Estimates, from a fitted model

Columns: ML-estimated band gap [electron volts]; ML-estimated highest optical phonon frequency [cm^-1]; ML-estimated melting point [K]; ML-estimated shear modulus μ [GPa]
Cs6NiCl8: 3.7 228 839 6.9
ZnMn(AsO4)(OH): 3.5 1886 1162 34.0
Ca2BrN: 3.0 425 1735 40.9
In3.6Sm0.4SiS4: 1.8 496 979 16.6
Ni5H12N2F4: 4.1 2300 639 29.7
Cd3In2S6 (P3m1): 2.6 364 1239 16.8
K3Sb6O10Cl: 3.1 717 942 15.2
GeAs2O7: 4.7 970 1243 54